Surrogate-model predictions

Within surrogate HSE06, the V_O-Na_i pair in wurtzite BeO (remark: shallow levels aren't counted) is found to have a +1/0 level, VBM-referenced of 6.7 eV. Within estimated HSE06, the nearest-neighbour configuration of the C_i defect and substitutional Zn on the In site in ZB InP is found to have a fixed-charge binding energy for Zn_In(-1) + C_i(0) → Zn_In–C_i(-1) of 0.45 eV. Within ML-HSE06, the Re_Zr substitutional defect and La on the Zr sublattice side by side in HfZrO4 (Pc) (an ordered alloy) is found to have a fixed-charge binding energy for La_Zr(-1) + Re_Zr(-1) → La_Zr–Re_Zr(-2) of 0.06 eV. Within estimated HSE06, the Si_C-Sn_C pair in C (Fd-3m) is found to have a binding energy (positive if they attract) (Si_C(0) + Sn_C(0) + h⁺ → Si_C–Sn_C(+1)) of -2 eV. Zn on Al's site next to interstitial H in rhombohedral LaAlO3 was studied in ML-predicted HSE06, where its binding energy (positive if they attract) (between neutral defects) equals 5.23 eV. Si hopping via vacancies in HfO2 (Pca21) (polar orthorhombic, on O's site, paired with a vacancy of O, charge +2) was studied in ML-HSE06, where its migration barrier equals 1.9 eV. Sn substituting for Al and the Ca-on-Al substitution on neighbouring sites in θ-Al2O3 was studied in ML-predicted HSE06 (remark: shallow levels aren't counted), where its transition level above valence band (+1/0) equals 0.47 eV. Within ML-predicted HSE06, the +1 state of Fe in interstitial configuration in MgO (rock-salt) is found to have a diffusion barrier of 0.28 eV. Within estimated HSE06, an extra, interstitial Cr atom beside P in place of one Si atom in 4H-SiC is found to have an energy gain upon P_Si(+1) + Cr_i(+2) → P_Si–Cr_i(+3) of -1.02 eV. Within ML-predicted HSE06, a complex of vanadium in an interstitial position and carbon in an interstitial position in elemental silicon is found to have a pair binding energy (neutral defects, isolated defects minus complex) of 2.29 eV. Ga on Sr's site next to I on O's site in tetragonal SrTiO3 was studied in ML-predicted HSE06 (remark: shallow levels aren't counted), where its +5/+4 level, VBM-referenced equals 0.36 eV. C on Ga's site next to interstitial Na in wurtzite GaN (P63mc) was studied in estimated HSE06 (remark: shallow levels aren't counted), where its transition level above valence band (+2/0) equals 2.82 eV. Within surrogate HSE06, the As_N-N_i complex in wurtzite AlN is found to have a binding energy with the Fermi level at the conduction band's bottom of 0.45 eV. Within ML-estimated r2SCAN, the -5 state of substitutional Cu on the Ga sublattice diffusing with a Ga vacancy in Ga2O3 (C2/m) (β-phase) is found to have a migration enthalpy of 1.8 eV. Li on the Mo sublattice next to a single Ge atom replacing Mo in bulk 2H-MoS2 was studied in estimated HSE06 (remark: shallow levels aren't counted), where its energy of the 0/-1 transition above the valence band top equals 0.17 eV. The -1 state of the interstitial Au atom in cubic BN was studied in ML-HSE06, where its migration barrier equals 2.82 eV. Within surrogate HSE06, Hf on Si's site next to S on O's site in α-quartz SiO2 (P3221) (remark: shallow levels aren't counted) is found to have a location of ε(+2/+1) above the valence band edge of 1.23 eV. The 1NN complex of a vacancy on the N sublattice with the O interstitial in β-Si3N4 was studied in ML-HSE06, where its binding energy (attraction positive) for v_N(+1) + O_i(-2) → v_N–O_i(-1) equals 4.12 eV. Within ML-estimated r2SCAN, Pd hopping via vacancies in ZrN (Fm-3m) (rock-salt, on Zr's site, paired with a vacancy of Zr) is found to have an activation energy for migration of 3.19 eV. Within estimated r2SCAN, the +1 state of W(i) in quartz-type GeO2 is found to have a long-range migration barrier of 1.2 eV. Within ML-predicted HSE06, interstitial Bi diffusion in SnO2 (P42/mnm) (rutile, charge +3) is found to have a migration barrier of 1.53 eV. The Ni_Ge-Sn_Ge pair in zinc-blende SiGe (an ordered alloy) was studied in estimated HSE06, where its neutral complex dissociation energy equals 0.15 eV. Interstitial N diffusion in Sc2O3 (Ia-3) (bixbyite, charge +1) was studied in surrogate r2SCAN, where its migration enthalpy equals 1.49 eV. S_Te + V_Te complex in charge state -2 in CdTe (F-43m) (zinc-blende) was studied in estimated r2SCAN, where its long-range migration barrier equals 1.87 eV.